rhombohedral BiYSe3 (R3m, no. 160)
functional: ML-r²SCAN+rVV10 and r²SCAN
sum of infrared (IR) band intensities: 1803 km/mol

rhombohedral AlCeBa3S6 (R-3c, no. 167)
functional: ML-r²SCAN+rVV10
predicted min. direct gap: 0.8 eV

triclinic Cu5Ti10Mg6 (P-1, no. 2)
functional: ML-r2SCAN
ρλ along the worst axis: 53 ×10⁻¹⁶ Ω m²

monoclinic Hf2Cs3Sb5S18 (Cc, no. 9)
functional: ML-r²SCAN+rVV10 shifted to the HSE06 gap
Δn (long-wavelength limit): 0.12

orthorhombic Sn6Zr3CsAsSe20 (I2_12_12_1, no. 24)
functional: ML-r²SCAN with spin–orbit coupling
valence-band linear Rashba/Dresselhaus spin-splitting coefficient: 0.178 eV Å

Sc3LaP4 (P4/mmm)
functional: ML-r2SCAN
tensile modulus: 139 GPa

AgAl5S8 (P-42m)
functional: ML-r²SCAN+rVV10
maximum phonon gap: 30 1/cm

rhombohedral CsNaB2H8 (R-3m, no. 166)
functional: ML-r2SCAN
hole density-of-states effective mass: 9 m_0